Estimates for ideal, clean interfaces

Cmc21 MoP2 (010)/Pm-3m YAg (100) was studied in ML-r2SCAN+rVV10, where its work of separation equals 3.32 J m⁻².
Fm-3m Ir(110) on P63/mcm Ti5Si3(10-11) was studied in ML-r2SCAN+rVV10, where its work of separation equals 6.01 J m⁻².
Pbcn Mo2C (010)/P21/m TiS3 (001) was studied in ML-r2SCAN+rVV10 (remark: this method failed a lab check: work of separation), where its work of separation equals 2.16 J m⁻².
Within ML-r2SCAN+rVV10, P-3m1 Co2AlSi2 (0001)/Cmcm Hf3AlN (010) is found to have a work of separation of 4.19 J m⁻².
Within ML-r2SCAN+rVV10, Pnma Cr3C2 (001)/Pnma Ba3GeO (010) (remark: this method failed a lab check: work of separation) is found to have a work of separation of 1.44 J m⁻².
Within ML-r2SCAN+rVV10, I4/mmm La2BiO2 (101)/Im-3m Nb (100) is found to have a work of separation of 2.32 J m⁻².
Fm-3m Co(111) on P21 HfZrO4(102) [ferroelectric hafnia (210)] was studied in ML-r2SCAN+rVV10 (remark: this method failed a lab check: work of separation), where its work of separation equals 1.35 J m⁻².
P6/mmm YB2 (11-20)/P-6m2 TaN (10-10) was studied in ML-r2SCAN+rVV10, where its work of separation equals 2.15 J m⁻².
P63/mmc Be (0001)/F-43m InSb (100) was studied in ML-r2SCAN+rVV10 (remark: this method failed a lab check: work of separation), where its work of separation equals 0.96 J m⁻².
Within ML-r2SCAN+rVV10, Fd-3m PrMg2(100) on P63/mmc C(0001) is found to have a work of separation of 0.92 J m⁻².
Within ML-r2SCAN+rVV10, Im-3m Fe(100) on P63/mmc Ti2GaN(0001) is found to have a work of separation of 4.62 J m⁻².
Within ML-r2SCAN+rVV10, I4/mcm TlInTe2 (110)/Fm-3m HgF2 (111) is found to have a work of separation of 1.32 J m⁻².
Within ML-r2SCAN+rVV10, Fd-3m LaRu2 (100)/Pnma PdSi (011) is found to have a work of separation of 3.32 J m⁻².
Within ML-r2SCAN+rVV10, Pnma NiSi(011) on Pnma Cr3C(001) is found to have a work of separation of 4.93 J m⁻².
Within ML-r2SCAN+rVV10, the Ga (010)/TiSi (210) interface (remark: this method has passed no lab check, and failed one on pairs that react) is found to have a work of separation of 2.01 J m⁻².
Within ML-r2SCAN+rVV10, P42/mnm MoO2(001) on P4/nmm AcOBr(001) (remark: this method failed a lab check: work of separation) is found to have a work of separation of 0.35 J m⁻².
F-43m GaAs (100)/P42/nmc HfO2 (001) was studied in ML-r2SCAN+rVV10, where its work of separation equals 0.54 J m⁻².
Within ML-r2SCAN+rVV10, Pm-3n Mo3Si (110)/Fd-3m Si (110) (remark: this method failed a lab check: work of separation) is found to have a work of separation of 3.99 J m⁻².
Within ML-r2SCAN+rVV10, R-3m RbTbS2 (10-14)/I-42d ZnSnSb2 (110) is found to have a work of separation of 0.46 J m⁻².
Within ML-r2SCAN+rVV10, Fm-3m HfC (100)/Fm-3m NaCl (110) (remark: this method failed a lab check: work of separation) is found to have a work of separation of 0.54 J m⁻².
Within ML-r2SCAN+rVV10, Fm-3m Cu (110)/P63/mmc Co (10-10) is found to have a work of separation of 3.19 J m⁻².
Within ML-r2SCAN+rVV10, the Cr (110)/Nb2O5 (110) interface (remark: this method failed a lab check: a work of adhesion's change between two substrates) is found to have a work of separation of 1.86 J m⁻².
Within ML-r2SCAN+rVV10, R-3m CaCN2(01-12) on I4/mmm Sr4P2O(001) is found to have a work of separation of 0.62 J m⁻².
Within ML-r2SCAN+rVV10, P63/mmc TiSe(10-10) on I-42d MgSiAs2(110) (remark: this method failed a lab check: work of separation) is found to have a work of separation of 0.71 J m⁻².
Within ML-r2SCAN+rVV10, Pnma ZrGe (001)/F-43m CdS (110) (remark: this method failed a lab check: work of separation) is found to have a work of separation of 1.19 J m⁻².
Within ML-r2SCAN+rVV10, Pm-3m AuZn (100)/P63/mmc K3Sb (10-10) (remark: this method failed a lab check: work of separation) is found to have a work of separation of 0.87 J m⁻².
Within ML-r2SCAN+rVV10, P63/mmc Ta2AlC (0001)/I41/a CaWO4 (001) (remark: this method failed a lab check: work of separation) is found to have a work of separation of 2.1 J m⁻².
P63/mmc MnSb (10-11)/R-3m RbSmO2 (0001) was studied in ML-r2SCAN+rVV10 (remark: this method failed a lab check: work of separation), where its work of separation equals 0.54 J m⁻².
Within ML-r2SCAN+rVV10, Fd-3m Ge (100)/Pbca PdSe2 (001) is found to have a work of separation of 0.88 J m⁻².
R-3m Bi(0001) on Cmce P(010) was studied in ML-r2SCAN+rVV10 (remark: this method failed a lab check: work of separation), where its work of separation equals 0.34 J m⁻².
Within ML-r2SCAN+rVV10, Pm-3m LaZn (110)/P42/mnm MgF2 (110) (remark: this method failed a lab check: work of separation) is found to have a work of separation of 0.77 J m⁻².
P-3m1 AgScSe2(10-12) on R-3c Ga2O3(01-12) was studied in ML-r2SCAN+rVV10, where its work of separation equals 1.01 J m⁻².